Machine-learning estimates for known or invented materials (not calculations):

When PuV4O12 [P-6m2, hexagonal] is calculated with ML-r2SCAN, the summed IR intensity ΣI_IR is 26663 km/mol.
We ran ML-r²SCAN+U on Cs2Na2U2InBr12 [R3m, rhombohedral] and found that its energy offset of the next same-spin conduction band is 0.02 eV.
When CaZn2Pd2 [P2_1/m, monoclinic] is calculated with ML-r2SCAN, the ε2 at 633 nm is 12.7.
When Ba3Sr2MnGe3S12 [P3m1] is calculated with ML-r²SCAN+rVV10, the electron mass parallel to the c-axis is 1.50 m_0.
We ran ML-r²SCAN+rVV10 on H5C8NO5F4 [P2/c, monoclinic] and found that its atomization energy per atom is 4.96 eV/atom.
We ran ML-r2SCAN on Pu8In [R-3c, rhombohedral] and found that its Pugh's ratio B/G is 1.62.
We ran ML-r2SCAN on Ba4Ag2PoAu2 [P-42_1m, tetragonal] and found that its atomization energy per atom is 3.29 eV/atom.
We ran ML-r2SCAN on Ta3Cr2Fe [P4/mmm] and found that its luminous transmittance of a 10 nm thick film is 15.6 %.
We ran ML-r²SCAN+rVV10 on KGaSe2 [C2/c] and found that its universal elastic anisotropy index is 1.67.
When KCrO3F [P1] is calculated with ML-r²SCAN and HSE06, the optical birefringence is 0.124.
We ran ML-r²SCAN+rVV10 on Ba4IrPt2Au [C2/m, monoclinic] and found that its ρ0λ along the best axis is 36.5 ×10⁻¹⁶ Ω m².
We ran ML-HSE06 on CaHg2F6 [P21/c] and found that its estimated E_gap with SO coupling is 3.78 eV.